Surrogate-model predictions

| crystal | symmetry | case | method | result |
|---|---|---|---|---|
| wurtzite ZnO | P63mc | substitutional Na on the Zn site with Na occupying one Zn site as its nearest neighbour | ML-estimated HSE06 | binding energy (attraction positive) for Na_Zn(-1) + Na_Zn(-1) → Na_Zn–Na_Zn(-2) -0.56 eV |
| monoclinic HfO2 | P21/c | rhenium replacing a hafnium atom next to the oxygen vacancy | ML-predicted HSE06 | reaction energy gain for Re_Hf(+1) + v_O(+1) → Re_Hf–v_O(+2) 0.31 eV |